Estimated by a model fitted to DFT

L12 Ni3Si (110) on top of rhombohedral GaF3 (10-14) by ML-estimated r2SCAN+rVV10 (remark: this method failed a lab check: work of separation) => work of separation 1.32 J/m²